Values estimated by a neural network for real and hypothetical materials.

At the ML-r2SCAN and r2SCAN+rVV10 level, Ba2Sc2Se5 (Ima2) shows an ion-clamped dielectric constant of 6.19. According to ML-r2SCAN, LiNdOSe (P4/nmm) has an average electron effective mass of 0.71 m_0. According to ML-r2SCAN+rVV10, the NaCl(H2O)2 bilayer (remark: this method failed a lab check) has a separation work of 0.443 J m⁻². At the ML-r2SCAN level, CrFeNO (Pmm2) shows a K0 of 160 GPa. At the ML-r2SCAN+D3 level, melt-quenched amorphous Te92Si8 (remark: a learned potential made the glass) shows a predicted energy gap excluding band tails of 0.91 eV. According to ML-r2SCAN+rVV10, a LaNi2 (111) (Fd-3m)/CaS (100) (Fm-3m) stack, lattice match 2 (remark: this method failed a lab check) has an interface separation energy of 0.95 J m⁻². According to ML-r2SCAN, a Cs2OP2(101) slab (Pmn2_1) has an E_surf of 0.16 J m⁻². According to ML-r2SCAN with HSE06 band edges, Li on Cd's site in Co2Cd3SeS4 (P-3) (in the growth that favours it most) (remark: further charges may be stable) has a defect formation energy at mid-gap of 0.00 eV.